A fitted model's guesses for possibly hypothetical materials (not calculations):

monoclinic ZnFe$_{2}$Cl$_{8}$ [C2/m, monoclinic] / ML-r2SCAN+rVV10 / phonon free energy at 200 K 5.2 meV/atom
monoclinic CdB$_{2}$ [P2$_{1}$/c, monoclinic] / ML-r2SCAN / phonon free energy at 200 K 73.9 meV/atom
La2SiO4S [Pbcm] / ML-r2SCAN / phonon free energy at 200 K 53.0 meV/atom
monoclinic PaTe$_{2}$GaS$_{6}$ [P2$_{1}$, monoclinic] / ML-r2SCAN+rVV10 / phonon free energy at 200 K 7.8 meV/atom
hexagonal Sc$_{3}$MnGaS$_{7}$ [P6$_{3}$, hexagonal] / ML-r2SCAN / phonon free energy at 200 K 23.9 meV/atom
cubic Co$_{3}$AuC [Im$\bar{3}$, cubic] / ML-r2SCAN / phonon free energy at 200 K 29.6 meV/atom
trigonal Ti$_{15}$Fe$_{6}$Co$_{9}$Se$_{5}$ [P3m1, trigonal] / ML-r2SCAN / phonon free energy at 200 K 22.8 meV/atom
hexagonal Cs$_{3}$Rh$_{2}$Cl$_{9}$ [P6$_{3}$/mmc, hexagonal] / ML-r2SCAN+rVV10 / phonon free energy at 200 K 0.2 meV/atom
orthorhombic Zn$_{2}$Al$_{2}$O$_{5}$ [Ima2, orthorhombic] / ML-r2SCAN / phonon free energy at 200 K 67.9 meV/atom
triclinic Mg$_{2}$ZnHg$_{3}$S$_{6}$ [P$\bar{1}$, triclinic] / ML-r2SCAN+rVV10 / phonon free energy at 200 K 6.1 meV/atom
orthorhombic ScNiRh [Immm, orthorhombic] / ML-r2SCAN / phonon free energy at 200 K 11.0 meV/atom
orthorhombic MgMnWO$_{4}$ [Imma, orthorhombic] / ML-r2SCAN+U / phonon free energy at 200 K 56.5 meV/atom
triclinic BaLaAs$_{2}$Br$_{4}$F$_{4}$ [P1, triclinic] / ML-r2SCAN+U / phonon free energy at 200 K -1.8 meV/atom
orthorhombic Zn$_{6}$MnSe$_{8}$ [Imm2, orthorhombic] / ML-r2SCAN / phonon free energy at 200 K -0.8 meV/atom
trigonal Ba$_{3}$Se$_{2}$S [P$\bar{3}$m1, trigonal] / ML-r2SCAN+rVV10 / phonon free energy at 200 K -14.8 meV/atom
triclinic ZnFeCoGe$_{4}$Ru [P$\bar{1}$, triclinic] / ML-r2SCAN / phonon free energy at 200 K 13.0 meV/atom